## ScFe2SbS5 (space group P2_1/c), (101) surface, from the bulk band edges
ML-r²SCAN+rVV10 results
ionization potential: 5.23 eV

## CuLaTeSe (space group P2_1/c), (100) surface, from the bulk band edges
ML-r²SCAN+rVV10 results
ionization potential: 4.84 eV

## Bi4Ba8O17 (space group I4mm), (100) surface, from the bulk band edges
ML-HSE results
ionization potential: 4.07 eV

## Gd4BaO7 (space group C2/c), (110) surface, from the bulk band edges
ML-r²SCAN results
ionization potential: 4.33 eV